Surrogate-model predictions for materials that may not exist (not calculations)

amorphous SiO2/HfO2 stack with an oxide layer whose cations are 75% silver and 25% aluminum; ML-r²SCAN (remark: a learned potential made the glass; this method failed a lab check; the HfO2 is largely crystalline); threshold shift: -0.80 V
amorphous SiO2/HfO2 stack with an oxide layer whose cations are 75% yttrium and 25% carbon; ML-r²SCAN (remark: a learned potential made the glass; this method failed a lab check; the HfO2 is largely crystalline); threshold shift: -0.39 V
amorphous SiO2/HfO2 stack with an oxide layer whose cations are 75% calcium and 25% lithium; ML-r²SCAN (remark: a learned potential made the glass; this method failed a lab check; the HfO2 is largely crystalline); threshold shift: -0.87 V
a-SiO2/SrO_x/a-HfO2; ML-r²SCAN (remark: a learned potential made the glass; this method failed a lab check; the HfO2 is largely crystalline); threshold shift: -1.15 V
amorphous SiO2/HfO2 with an oxide layer of 75% Ce and 25% P; ML-r²SCAN (remark: a learned potential made the glass; this method failed a lab check; the HfO2 is largely crystalline); threshold shift: -0.56 V
amorphous SiO2/HfO2 with an oxide layer of 50% Ba and 50% Rb; ML-r²SCAN (remark: a learned potential made the glass; this method failed a lab check; the HfO2 is largely crystalline); threshold shift: -1.80 V
amorphous SiO2/HfO2 with an oxide layer of 75% B and 25% Ho; ML-r²SCAN (remark: a learned potential made the glass; this method failed a lab check; the HfO2 is largely crystalline); threshold shift: -0.21 V
amorphous SiO2/HfO2 stack with an oxide layer whose cations are 75% tantalum and 25% neodymium; ML-r²SCAN (remark: a learned potential made the glass; this method failed a lab check; the HfO2 is largely crystalline); threshold shift: -0.22 V